Learned estimates of DFT results

crystal	symmetry	case	method	remark	result
NdZr8Co3Si2Ge2	P-4	-	ML-DFT (r2SCAN)	-	bulk modulus B0 121 GPa
Al5B12	R3m	(10-14) surface	ML-DFT (r2SCAN)	-	surface energy 1.69 J m-2
Na24Mn3CuSe12S4	C222	-	ML-r2SCAN+rVV10	-	hole mass 6.5 mₑ
VAuP	P-62m	-	ML-DFT (r2SCAN)	-	bulk modulus B0 132 GPa
Zr5Zn2GaFe24W9	Pmmm	-	ML-DFT (r2SCAN)	-	estimated energy band gap 0.00 eV
La4Cu2In5	P2/m	-	ML-DFT (r2SCAN)	-	intraband plasma energy at the r2SCAN level 3.25 eV
interface of In0.1875Ga0.8125As0.3125Sb0.6875 with Al0.75Ga0.25Sb, strained to GaSb (110)	-	-	ML-HSE06 + spin-orbit coupling	this method failed a lab check	barrier height for holes going from In0.1875Ga0.8125As0.3125Sb0.6875 to Al0.75Ga0.25Sb 0.20 eV
Fe3CuSi4	P4/mmm	-	ML-DFT (PBEsol)	-	modulus of rigidity 107 GPa
Tc	Fm-3m	single calcium impurity atom	ML-DFT (r2SCAN)	-	enthalpy of dissolution of the solute from its elemental form 2.42 eV
monolayer MoSe2 on Cu3Au(111)	-	-	ML-r2SCAN+rVV10 with HSE06 band edges	this method failed a lab check	Ec − EF at the interface 0.63 eV
70B2O3·30Y2O3 glass	-	-	ML-r2SCAN+rVV10	a learned potential made the glass	density 3.34 g/cm3
Sr3CO6	R-3	-	ML-DFT (r2SCAN)	without LO-TO splitting	maximum zone-center phonon frequency (no LO-TO splitting) 1240 cm⁻¹
bcc Nb(100)/β-BaO2H2(10-1)	-	-	ML-r2SCAN+rVV10 with HSE06 band edges	this method failed a lab check	Ec − EF at the interface 1.56 eV
As58Te42 glass	-	-	ML-r2SCAN+D3	a learned potential made the glass	estimated electronic gap not counting tail states 1.05 eV
Ruddlesden-Popper K3Ni2F7	-	-	ML-hybrid DFT (HSE06)	-	high-frequency dielectric constant 2.17
AgCuCdGeSe4	I-4	N-on-Ge substitution	ML-hybrid DFT (HSE06)	further charges may be stable	transition level ε(1+/0) measured from the VBM 0.54 eV